Estimates for ideal, clean interfaces

compound  theory  remark  work of interfacial separation per unit area [J/m2]
lithium niobate-structured LiTaO3 (11−20) with a Mg (0001) overlayer  ML-estimated r2SCAN+rVV10  this method failed a lab check: a work of adhesion's change between two substrates  1.1